Surrogate-model predictions

* zircon-type ZrSiO4, fluorine interstitial complexed with tantalum at the silicon position: ML-estimated HSE06 association energy for (Ta_{Si}-F_{i})^+2 formed from Ta_{Si}^+1 + F_{i}^+1 (isolated defects minus complex) 0.04 eV
* wurtzite GaN in P63mc, cobalt interstitial complexed with antimony at the gallium position: ML-estimated HSE06 association energy for (Sb_{Ga}-Co_{i})^+4 formed from Sb_{Ga}^+2 + Co_{i}^+2 (isolated defects minus complex) -1.9 eV
* zinc-blende ZnSe, copper interstitial complexed with fluorine at the selenium position: surrogate HSE06 association energy for (F_{Se}-Cu_{i})^+2 formed from F_{Se}^+1 + Cu_{i}^+1 (isolated defects minus complex) -0.08 eV
* B4 ZnO, chromium interstitial complexed with niobium at the zinc position: estimated HSE06 association energy for (Nb_{Zn}-Cr_{i})^+5 formed from Nb_{Zn}^+3 + Cr_{i}^+2 (isolated defects minus complex) -2.14 eV
* zinc-blende CdTe in F-43m, antimony at the cadmium position complexed with sulfur at the tellurium position: ML-estimated HSE06 association energy for neutral defects (isolated defects minus complex) 0.27 eV
* bixbyite In2O3 in Ia-3, interstitial oxygen complexed with tantalum at the indium position: ML-HSE06 association energy for neutral defects (isolated defects minus complex) 2.54 eV
* monoclinic HfO2, tantalum at the hafnium position complexed with silicon at the oxygen position: surrogate HSE06 association energy for (Si_{O}-Ta_{Hf})^-1 formed from Si_{O}^-2 + Ta_{Hf}^+1 (isolated defects minus complex) 1.39 eV
* alpha-quartz SiO2 in P3221, Al on Si's site next to N on O's site: ML-estimated HSE06 association energy for neutral defects (isolated defects minus complex) 1.55 eV
* hafnon (HfSiO4), carbon interstitial complexed with boron at the silicon position: estimated HSE06 association energy for (B_{Si}-C_{i})^+3 formed from B_{Si}^-1 + C_{i}^+4 (isolated defects minus complex) 3.92 eV
* diamond-cubic Ge, vanadium interstitial complexed with barium at a substitutional site: ML-predicted HSE06 association energy for (Ba_{Ge}-vanadium_{i})^+2 formed from Ba_{Ge}^0 + vanadium_{i}^+2 (isolated defects minus complex) 1.01 eV
* cubic diamond (C), fluorine interstitial complexed with gallium at a substitutional site: ML-HSE06 association energy for (Ga_{C}-F_{i})^0 formed from Ga_{C}^+1 + F_{i}^-1 (isolated defects minus complex) 2.59 eV
* wurtzite AlN, yttrium at the aluminum position complexed with an aluminum-on-nitrogen antisite defect: ML-estimated HSE06 association energy for (Al_{N}-Y_{Al})^0 formed from Al_{N}^0 + Y_{Al}^0 (isolated defects minus complex) 0.52 eV
* corundum (Al2O3), iron at the aluminum position complexed with chlorine at the oxygen position: ML-estimated HSE06 association energy for neutral defects (isolated defects minus complex) 4.89 eV
* 2H-WSe2 in P63/mmc, strontium at the tungsten position complexed with silicon at the tungsten position: ML-predicted HSE06 association energy for (Si_{W}-Sr_{W})^-1 formed from Si_{W}^-1 + Sr_{W}^0 (isolated defects minus complex) 1.19 eV
* 4H-SiC, silicon-on-carbon antisite defect complexed with platinum at the silicon position: ML-estimated HSE06 association energy for (Pt_{Si}-Si_{C})^0 formed from Pt_{Si}^0 + Si_{C}^0 (isolated defects minus complex) 1.33 eV
* zinc-blende GaAs in F-43m, fluorine interstitial complexed with carbon at the arsenic position: ML-HSE06 association energy for (C_{As}-F_{i})^0 formed from C_{As}^-1 + F_{i}^+1 (isolated defects minus complex) 0.81 eV
* CuAu-I ordered InGaAs2 in P-4m2, P on As's site next to Sc on Ga's site, an ordered alloy: surrogate HSE06 association energy for neutral defects (isolated defects minus complex) 0.12 eV
* beta-Ga2O3, nickel interstitial complexed with aluminum at the gallium position: surrogate HSE06 association energy for Fermi level at the conduction band minimum (isolated defects minus complex) 0.05 eV
* zinc-blende Si0.5Ge0.5 in F-43m, nickel interstitial complexed with the lithium interstitial, an ordered alloy: estimated HSE06 association energy for Fermi level in the middle of the gap (isolated defects minus complex) 0.14 eV
* zinc-blende InP, oxygen interstitial complexed with tin at the indium position: surrogate HSE06 association energy for (Sn_{In}-O_{i})^+1 formed from Sn_{In}^+1 + O_{i}^0 (isolated defects minus complex) 0.09 eV
* β-Si3N4 in P63/m, silicon-on-nitrogen antisite defect complexed with antimony at the silicon position: surrogate HSE06 association energy for (Sb_{Si}-Si_{N})^+4 formed from Sb_{Si}^+1 + Si_{N}^+2 + h⁺ (isolated defects minus complex) 0.59 eV
* diamond cubic Si in Fd-3m, interstitial Cr next to interstitial Li: ML-HSE06 association energy for (Cr_{i}-Li_{i})^+2 formed from Cr_{i}^+1 + Li_{i}^+1 (isolated defects minus complex) -0.17 eV
* monoclinic ordered Hf0.5Zr0.5O2 in Pc, yttrium at the zirconium position complexed with phosphorus at the oxygen position, an ordered alloy: surrogate HSE06 association energy for Fermi level at the host's own trapped hole's level (isolated defects minus complex) 1.05 eV
* cubic Sc2O3, lutetium at the scandium position complexed with cadmium at the scandium position: ML-HSE06 association energy for Fermi level at the conduction band minimum (isolated defects minus complex) 0.05 eV
* α-SnO in P4/nmm, Cd on Sn's site next to Mg on Sn's site: surrogate HSE06 association energy for neutral defects (isolated defects minus complex) 0.2 eV
* monoclinic InGaZnO4 (indium gallium zinc oxide) in P2/m, interstitial oxygen complexed with cadmium at the indium position, an ordered alloy: estimated HSE06 association energy for (Cd_{In}-O_{i})^+1 formed from Cd_{In}^0 + O_{i}^+1 (isolated defects minus complex) 0.47 eV
* alpha-quartz GeO2 in P3121, S on O's site next to interstitial vanadium (V, which isn't a vacancy): surrogate HSE06 association energy for (S_{O}-vanadium_{i})^+3 formed from S_{O}^+1 + vanadium_{i}^+2 (isolated defects minus complex) -0.79 eV
* wurtzite BeO, vacancy on the oxygen sublattice complexed with copper at the beryllium position: estimated HSE06 association energy for Fermi level in the middle of the gap (isolated defects minus complex) 2.21 eV
* monoclinic ZrO2 in P21/c, titanium at the zirconium position complexed with beryllium at the zirconium position: ML-estimated HSE06 association energy for Fermi level in the middle of the gap (isolated defects minus complex) 0.29 eV